ML-HSE06 gives CeAgOTe (space group Imm2) an estimated E_g (with SOC) of 1.91 eV.

ML-r2SCAN gives Al2V24RuW9 (space group R3m) an estimated E_g (with SOC) of 0.00 eV.